Estimates, from a fitted model

Columns: ML-estimated in-plane lattice constant [Å]; ML-estimated melting temperature [K]; ML-estimated Debye temperature Θ_D [kelvin]
cubic Lu2Pd2O7 (Fd-3m, No. 227): 9.93 1926 430
trigonal NaMnInF6 (P321, No. 150): 7.78 1057 331
hexagonal Ba3Ta6Ge4O26 (P-62m, No. 189): 8.17 1831 402
tetragonal CeRhGe0.9Si2.1 (I4mm, No. 107): 4.250 1624 344
tetragonal Fe0.9Co0.1S (P4/nmm, No. 129): 4.724 1317 297
K2As (P-62m): 8.74 988 204
cubic PrGeRh3 (Pm-3m, No. 221): 4.425 1640 284
tetragonal TmP2BrO4 (P4/mmm, No. 123): 4.437 983 321